Estimates, from a fitted model

Columns: ML-estimated mean atomic volume [Å^3]; ML-estimated formation enthalpy [eV/at.]; ML-estimated melting point T_m [K]; ML-estimated hardness H [GPa]
Ta(SeF)₂: 19.30 -1.91 1051 2.7
Ag₂Eu₂RuAs₃: 21.2 -0.72 1352 3.1
Y3Ru4Ge4: 17.91 -0.73 1835 6.7
Ba₃TlAu₅: 27.8 -0.66 1230 1.9
Cs₃CaLaV₄O₁₄: 18.41 -2.74 1333 3.9
Ga₆H₄NCl₃: 18.20 -0.59 516 1.9
Ba₂DyO₆Sn: 15.20 -3.07 2448 7.4
CoHBrO₄: 12.62 -0.66 715 2.9
Zr₅SbGe₃: 19.62 -0.96 2352 8
P2₁/c SrGa₃Si₂HO₉: 12.16 -2.63 1526 8
Ti₆Eu₅Sn₉: 23.9 -0.61 1496 3.2
NaSi₄: 20.5 -0.03 1064 5.4
CsGeTe₂: 40.1 -0.62 826 1.1
Ba₃SeO₅: 18.48 -2.54 1642 3.2
Eu₃S₂Cl₄: 24.1 -2.52 1220 1.7
ZnTl₂C₂O₆: 14.49 -1.40 852 2.1